Properties predicted by machine learning for known or invented materials (not calculations):

ML-r2SCAN run on La2Co in P4_2/mnm finished: enthalpy of formation = 0.1 eV/atom
ML-r2SCAN run on Y2Ti6Zn3Ga4Cu2 in P6_3/mmc finished: enthalpy of formation = -0.4 eV/atom